Estimated by a model fitted to DFT

SiC [F-43m], Re migration by the vacancy mechanism, 3C, on Si's site, paired with a vacancy of Si, charge +3; ML-estimated r2SCAN meta-GGA; migration barrier 5.76 eV
zinc-blende BN, K interstitial migration, +1 charge state; surrogate r2SCAN meta-GGA; migration barrier 1.85 eV
orthorhombic YF₃, Pd interstitial migration, neutral; estimated r2SCAN meta-GGA; migration barrier 0.8 eV
hexagonal La₂O₃, Te interstitial migration, +6 charge state; ML-estimated r2SCAN meta-GGA; migration barrier 2.36 eV
Si [Fd-3m], Y migration by the vacancy mechanism, diamond-cubic, on Si's site, paired with a vacancy of Si, charge 0; ML-HSE06 hybrid DFT; migration barrier 2.77 eV
ZnO [P63mc], Ti migration by the interstitial mechanism, wurtzite, charge 0; surrogate r2SCAN meta-GGA; migration barrier 1.07 eV
GaN, As interstitial migration, +1 charge state; estimated HSE06 hybrid DFT; migration barrier 1.08 eV
tetragonal SnO, Mo interstitial migration, +2 charge state; estimated r2SCAN meta-GGA; migration barrier 1.05 eV
β-Ga₂O₃, vacancy-assisted diffusion of substitutional Br on O sites, +3 charge state; ML-HSE06 hybrid DFT; migration barrier 2.16 eV
bulk 2H-MoS₂, Sb interstitial migration, +1 charge state; ML-r2SCAN meta-GGA; migration barrier 0.91 eV
diamond-cubic C, vacancy-assisted diffusion of substitutional As on C sites, neutral; ML-HSE06 hybrid DFT; migration barrier 8.35 eV
α-quartz GeO₂, W interstitial migration, +1 charge state; ML-predicted HSE06 hybrid DFT; migration barrier 1.45 eV
zinc-blende BAs, vacancy-assisted diffusion of substitutional Ta on B sites, -1 charge state; ML-estimated HSE06 hybrid DFT; migration barrier 3.86 eV
bixbyite Y₂O₃, vacancy-assisted diffusion of substitutional I on O sites, +3 charge state; estimated r2SCAN meta-GGA; migration barrier 2.21 eV
ZnSe, As interstitial migration, +1 charge state; surrogate HSE06 hybrid DFT; migration barrier 0.61 eV
rhombohedral YOF, Ti interstitial migration, +2 charge state; estimated HSE06 hybrid DFT; migration barrier 1.48 eV
corundum Al₂O₃, W interstitial migration, +3 charge state; estimated r2SCAN meta-GGA; migration barrier 3.63 eV
garnet Y₃Al₅O₁₂, Ga interstitial migration, +1 charge state; ML-estimated r2SCAN meta-GGA; migration barrier 0.71 eV
ZrO2 [P42/nmc], Si migration by the interstitial mechanism, tetragonal, charge -2; ML-HSE06 hybrid DFT; migration barrier 1.26 eV
Sc2O3 [Ia-3], C migration by the vacancy mechanism, bixbyite, on O's site, paired with a vacancy of O, charge 0; estimated r2SCAN meta-GGA; migration barrier 2.09 eV
BeO [P63mc], Hf migration by the interstitial mechanism, wurtzite, charge +2; estimated r2SCAN meta-GGA; migration barrier 1.62 eV
AlN, S interstitial migration, +2 charge state; ML-HSE06 hybrid DFT; migration barrier 1.6 eV
polar orthorhombic HfO₂, vanadium interstitial migration, +3 charge state; surrogate r2SCAN meta-GGA; migration barrier 2.47 eV
rock-salt ZrN, vacancy-assisted diffusion of substitutional K on N sites; ML-r2SCAN meta-GGA; migration barrier 3.42 eV
GaSb [F-43m], vanadium migration by the interstitial mechanism, zinc-blende, charge +1; ML-r2SCAN meta-GGA; migration barrier 0.82 eV
ZnTe, vacancy-assisted diffusion of substitutional Hf on Zn sites, -2 charge state; estimated HSE06 hybrid DFT; migration barrier 1.66 eV
β-Si₃N₄, C interstitial migration, -2 charge state; surrogate r2SCAN meta-GGA; migration barrier 1.02 eV
ordered crystalline InGaZnO₄, Co interstitial migration, +3 charge state; estimated r2SCAN meta-GGA; migration barrier 1.17 eV
Ge [Fd-3m], Ru migration by the vacancy mechanism, diamond-cubic, on Ge's site, paired with a vacancy of Ge, charge 0; ML-estimated r2SCAN meta-GGA; migration barrier 1.38 eV
fluorite-type CaF₂, vacancy-assisted diffusion of substitutional Si on Ca sites, neutral; surrogate HSE06 hybrid DFT; migration barrier 2.01 eV
cuprite Cu₂O, Ta interstitial migration, neutral; ML-HSE06 hybrid DFT; migration barrier 0.78 eV
CdTe, C interstitial migration, neutral; ML-estimated r2SCAN meta-GGA; migration barrier 0.71 eV